Surrogate-model predictions

Compound  Case  Theory  Remark  Result
sapphire (Al2O3)  P_O-Ti_Al pair  ML-predicted HSE06  shallow levels aren't counted  position of the +2/+1 level above the VBM 2.22 eV
zinc-blende InP  Be_In-Li_In complex  ML-HSE06  shallow levels aren't counted  -2/-3 level, VBM-referenced 0.86 eV